Output of a DFT surrogate for real and hypothetical materials:

## H-terminated diamond(111)/Zr2Si interface
ML-r²SCAN with HSE06 band edges results
remark: this method failed a lab check
electron barrier: 4.3 eV

## RbMgTbS3 (space group Cmcm)
ML-r²SCAN results
mean electron mass: 0.7 electron masses

## DyCu2F8 (space group I422)
ML-r²SCAN results
remark: 4f levels left out
predicted band gap: 0.0 eV

## YCu3Sc2S6 (space group P2/m)
ML-r²SCAN results
electronic permittivity by r2SCAN: 8